crystal & space group & functional & bulk modulus [GPa] \\
\hline
tetragonal Zr₄AuMg₃ & P4/mmm, no. 123 & ML-DFT (r2SCAN) & 83 \\
orthorhombic YNi₂Au & Pmma, no. 51 & ML-DFT (r2SCAN) & 129 \\
triclinic Ti₄V₂O₁₁ & P-1, no. 2 & ML-r2SCAN+U & 203 \\
orthorhombic Sr₂Lu₂Hf₄Ta₅N₁₁ & Cmcm, no. 63 & ML-DFT (r2SCAN) & 222 \\
tetragonal ZrCuSiAs & P4/nmm, no. 129 & ML-r2SCAN+rVV10 & 137 \\
CaSnTe2 & R-3m & ML-DFT (r2SCAN) & 40.7 \\
CaCrAs2O7 & P21/c & ML-r2SCAN+U & 72 \\
Hf6BeGe2 & P-62m & ML-DFT (r2SCAN) & 132 \\